Approximate values from a learned model for known or invented materials (not calculations)

Formula	Space group	Case	Functional	Activation energy for migration [eV]
hexagonal CaNi$_3$	P6$_3$/mmc	diffusion of interstitial Ni, path: the easiest	ML-r²SCAN on a learned potential's paths	0.55
orthorhombic ZnGaSnSb$_3$	C222$_1$	Ga vacancy migration, ion charge: 3, path: the easiest	ML-r²SCAN on a learned potential's paths	1.63
MgWC2	P63/mmc	Mg migration by the vacancy mechanism, charge: 2, path: the easiest	ML-HSE06 on a learned potential's paths	1.04
tetragonal Gd$_2$HgS$_4$	I$\bar{4}$2d	Hg vacancy migration, ion charge: 2, path: the easiest	ML-HSE06 on a learned potential's paths	0.92
HgAl4As4S	R3m	Hg migration by the vacancy mechanism, charge: 3, path: the easiest	ML-r²SCAN+rVV10 on a learned potential's paths	0.81
tetragonal Pb$_2$ZrTiO$_6$ (PZT 50/50)	I4mm	diffusion of interstitial Pb, ion charge: 2, path: the easiest	ML-HSE06 on a learned potential's paths	0.02
cubic Li$_{16}$Si$_{17}$Sr$_{34}$	F$\bar{4}$3m	Li vacancy migration, path: the easiest	ML-r²SCAN on a learned potential's paths	0.88
cubic BaPt$_4$Ga$_{12}$	Im$\bar{3}$	Ba vacancy migration, path: the easiest	ML-r²SCAN on a learned potential's paths	3.68
triclinic Ag$_3$Bi$_3$Se$_4$S$_2$	P1	diffusion of interstitial Bi, ion charge: 2, path: the easiest	ML-r²SCAN on a learned potential's paths	0.58
rhombohedral ordered In$_{1.5}$Al$_{0.5}$O$_3$	R$\bar{3}$	O vacancy migration, ion charge: -2, path: the easiest	ML-r²SCAN on a learned potential's paths	1.00
tetragonal LaVO$_4$ (lanthanum vanadate)	I4$_1$/amd	diffusion of interstitial La, ion charge: 3, path: the easiest	ML-HSE06 on a learned potential's paths	0.28
hexagonal LaTe (lanthanum monotelluride)	P6$_3$/mmc	diffusion of interstitial La, path: the easiest	ML-r²SCAN+rVV10 on a learned potential's paths	0.76
monoclinic InRuSe$_4$	P2$_1$/c	In vacancy migration, ion charge: 3, path: the easiest	ML-HSE06 on a learned potential's paths	1.59
cubic Zr$_6$CuZn	Pm$\bar{3}$	Cu vacancy migration, path: the easiest	ML-r²SCAN on a learned potential's paths	1.40
orthorhombic Ru$_7$IrSe$_{16}$	Immm	Se vacancy migration, path: the easiest	ML-r²SCAN on a learned potential's paths	1.67
MgPdTeO6	P-31c	Mg migration by the interstitial mechanism, charge: 2, path: the easiest	ML-r²SCAN on a learned potential's paths	1.84
Nb2Ru5GaB2	P4/mbm	Ru migration by the interstitial mechanism, path: the easiest	ML-r²SCAN on a learned potential's paths	0.42
monoclinic RbC$_4$N$_5$	P2$_1$/c	diffusion of interstitial N, path: the easiest	ML-r²SCAN on a learned potential's paths	0.59
SrNbO4	C2/m	Sr migration by the vacancy mechanism, charge: 2, path: the easiest	ML-HSE06 on a learned potential's paths	1.20
hexagonal TiSn$_2$	P6/mmm	diffusion of interstitial Sn, path: the easiest	ML-r²SCAN on a learned potential's paths	0.16
triclinic U$_2$MoWO$_{12}$	P$\bar{1}$	diffusion of interstitial U, ion charge: 3, path: the easiest	ML-r²SCAN+U on a learned potential's paths	1.82
Ti$_2$SC MAX phase	-	Ti vacancy migration, path: the easiest	ML-r²SCAN on a learned potential's paths	3.36
Ba2Cu3Se5	Cmmm	Se migration by the vacancy mechanism, charge: -2, path: the easiest	ML-r²SCAN on a learned potential's paths	0.65
rhombohedral SnAs$_2$Te$_4$	R$\bar{3}$m	Sn vacancy migration, ion charge: 2, path: the easiest	ML-HSE06 on a learned potential's paths	1.58
triclinic RaSi$_7$P$_{10}$	P1	Ra vacancy migration, ion charge: 3, path: the easiest	ML-r²SCAN on a learned potential's paths	1.82
triclinic V$_6$Si$_2$O$_{13}$	P$\bar{1}$	O vacancy migration, ion charge: -2, path: the easiest	ML-HSE06 on a learned potential's paths	0.89
trigonal KSr$_2$Ti$_2$OsO$_9$	P$\bar{3}$m1	diffusion of interstitial Os, ion charge: 1, path: the easiest	ML-r²SCAN on a learned potential's paths	1.39
BeAl2O4	Fd-3m	O migration by the vacancy mechanism, charge: -2, path: the easiest	ML-HSE06 on a learned potential's paths	1.58
CeRh2	Fd-3m	Rh migration by the vacancy mechanism, path: the easiest	ML-r²SCAN on a learned potential's paths	1.05
tetragonal HfTiPdAu	P4mm	Au vacancy migration, path: the easiest	ML-r²SCAN on a learned potential's paths	1.16
triclinic Na$_2$YBiS$_4$	P1	diffusion of interstitial S, path: the easiest	ML-r²SCAN on a learned potential's paths	0.56
wurtz-stannite Ag$_2$CdSiS$_4$	-	Ag vacancy migration, ion charge: 1, path: the easiest	ML-HSE06 on a learned potential's paths	0.50